Estimates from a network trained on simulations for known or invented materials (not simulated directly):

amorphous Zr0.6Er0.4O0.72N0.72–GaAs interface; ML-r2SCAN with hybrid band edges (remark: a learned potential made the glass; this method failed a lab check; 4f levels left out); conduction band offset Ec(insulator) − Ec(semiconductor) 0.9 eV
amorphous Y0.8Ge0.2O1.6–WSe2 monolayer interface; ML-r2SCAN with hybrid band edges (remark: a learned potential made the glass; this method failed a lab check); conduction band offset Ec(insulator) − Ec(semiconductor) 2.3 eV
amorphous Lu0.6Ta0.4O1.9–SiGe interface; ML-r2SCAN with hybrid band edges (remark: a learned potential made the glass; this method failed a lab check); conduction band offset Ec(insulator) − Ec(semiconductor) 1.8 eV
amorphous Si0.5Ti0.5O1.71N0.19–4H-SiC interface; ML-r2SCAN with hybrid band edges (remark: a learned potential made the glass; this method failed a lab check); conduction band offset Ec(insulator) − Ec(semiconductor) 0.5 eV
amorphous Si0.8Sc0.2O1.9–WSe2 monolayer interface; ML-r2SCAN with hybrid band edges (remark: a learned potential made the glass; this method failed a lab check); conduction band offset Ec(insulator) − Ec(semiconductor) 2.1 eV
amorphous ZnO on Ge; ML-r2SCAN with hybrid band edges (remark: a learned potential made the glass; this method failed a lab check); conduction band offset Ec(insulator) − Ec(semiconductor) 0.0 eV
amorphous Al0.6Be0.4O1.3–GaN interface; ML-r2SCAN with hybrid band edges (remark: a learned potential made the glass; this method failed a lab check); conduction band offset Ec(insulator) − Ec(semiconductor) 2.8 eV
amorphous Ba0.8Ca0.2O1 on monolayer WS2; ML-r2SCAN with hybrid band edges (remark: a learned potential made the glass; this method failed a lab check); conduction band offset Ec(insulator) − Ec(semiconductor) 2.6 eV
amorphous Pr0.7Ta0.3O1.8–GaN interface; ML-r2SCAN with hybrid band edges (remark: a learned potential made the glass; this method failed a lab check; 4f levels left out); conduction band offset Ec(insulator) − Ec(semiconductor) 1.7 eV
amorphous Si0.6Zn0.4O1.6–Si interface; ML-r2SCAN with hybrid band edges (remark: a learned potential made the glass; this method failed a lab check); conduction band offset Ec(insulator) − Ec(semiconductor) 1.3 eV
amorphous Pr0.7Ba0.3O0.82P0.35 on GaN; ML-r2SCAN with hybrid band edges (remark: a learned potential made the glass; this method failed a lab check; 4f levels left out); conduction band offset Ec(insulator) − Ec(semiconductor) 0.7 eV
amorphous Ho0.7Zr0.3O1.65–GaN interface; ML-r2SCAN with hybrid band edges (remark: a learned potential made the glass; this method failed a lab check; 4f levels left out); conduction band offset Ec(insulator) − Ec(semiconductor) 1.5 eV
amorphous Hf0.8Ho0.2O1.38N0.35–GaN interface; ML-r2SCAN with hybrid band edges (remark: a learned potential made the glass; this method failed a lab check; 4f levels left out); conduction band offset Ec(insulator) − Ec(semiconductor) 1.3 eV
amorphous Hf0.6Ti0.4O2–Si3Ge interface; ML-r2SCAN with hybrid band edges (remark: a learned potential made the glass; this method failed a lab check); conduction band offset Ec(insulator) − Ec(semiconductor) 0.9 eV
amorphous La0.7Hf0.3O1.41N0.16–WS2 monolayer interface; ML-r2SCAN with hybrid band edges (remark: a learned potential made the glass; this method failed a lab check); conduction band offset Ec(insulator) − Ec(semiconductor) 3.0 eV
amorphous GeTiO4 on Si3Ge; ML-r2SCAN with hybrid band edges (remark: a learned potential made the glass; this method failed a lab check); conduction band offset Ec(insulator) − Ec(semiconductor) 0.9 eV
amorphous ZrO2–WS2 monolayer interface; ML-r2SCAN with hybrid band edges, after melting in r2SCAN (remark: this method failed a lab check); conduction band offset Ec(insulator) − Ec(semiconductor) 1.4 eV
amorphous Lu2Mg2O5–GaN interface; ML-r2SCAN with hybrid band edges (remark: a learned potential made the glass; this method failed a lab check); conduction band offset Ec(insulator) − Ec(semiconductor) 1.1 eV
amorphous Zn0.6Sn0.4O1 on InAlAs2; ML-r2SCAN with hybrid band edges (remark: a learned potential made the glass; this method failed a lab check); conduction band offset Ec(insulator) − Ec(semiconductor) -0.9 eV
amorphous B2Ti2O7–Ge interface; ML-r2SCAN with hybrid band edges (remark: a learned potential made the glass; this method failed a lab check); conduction band offset Ec(insulator) − Ec(semiconductor) 1.7 eV
amorphous Hf0.6La0.4O1.8–4H-SiC interface; ML-r2SCAN with hybrid band edges (remark: a learned potential made the glass; this method failed a lab check); conduction band offset Ec(insulator) − Ec(semiconductor) 0.6 eV
amorphous Hf0.8Si0.2O2–Ga2AsP interface; ML-r2SCAN with hybrid band edges (remark: a learned potential made the glass; this method failed a lab check); conduction band offset Ec(insulator) − Ec(semiconductor) 2.0 eV
amorphous Nd2O3–Ga2AsP interface; ML-r2SCAN with hybrid band edges (remark: a learned potential made the glass; this method failed a lab check; 4f levels left out); conduction band offset Ec(insulator) − Ec(semiconductor) 1.3 eV
amorphous Sr0.7Tb0.3O1.59N0.18 on GaN; ML-r2SCAN with hybrid band edges (remark: a learned potential made the glass; this method failed a lab check; 4f levels left out); conduction band offset Ec(insulator) − Ec(semiconductor) 1.2 eV